Estimated by a model fitted to DFT

Within ML-estimated r²SCAN+rVV10, the HfTe$_{2}$(0001)/rhombohedral InSe(0001) interface (remark: this method failed a lab check: work of separation) is found to have a work per unit area to separate the interface into two free surfaces of 0.3 J/m2.
Within ML-estimated r²SCAN+rVV10, the Ni$_{3}$Ge(111)/Nb$_{5}$N$_{6}$(0001) interface is found to have a work per unit area to separate the interface into two free surfaces of 2.6 J/m2.
the Fe(110)/CaCl$_{2}$(100) interface was studied in ML-estimated r²SCAN+rVV10 (remark: this method failed a lab check: work of separation), where its work per unit area to separate the interface into two free surfaces equals 0.8 J/m2.
Hf(0001) on TiO2(101) (rutile structure) was studied in ML-estimated r²SCAN+rVV10 (remark: this method failed a lab check: a work of adhesion's change between two substrates), where its reversible work per unit area to separate the interface into two free surfaces equals 3 J/m2.